Machine-learning estimates, not calculations

4H-SiC, B on C's site next to Mg on Si's site
functional: estimated HSE06
remark: shallow levels aren't counted
ε(-2/-3) above the valence band maximum: 2.98 eV

α-quartz SiO2, nearest-neighbor pair of a Cu interstitial and a B_Si substitution
functional: ML-predicted HSE06
remark: shallow levels aren't counted
energy of the +1/0 transition above the valence band top: 2.74 eV

c-Si, interstitial N as a nearest neighbour of the Au-on-Si substitution
functional: estimated HSE06
remark: shallow levels aren't counted
transition level above valence band (+1/0): 0.13 eV

β-Si3N4, O on N's site next to interstitial Fe
functional: ML-estimated HSE06
remark: shallow levels aren't counted
thermodynamic -1/-2 level above the valence band: 4.78 eV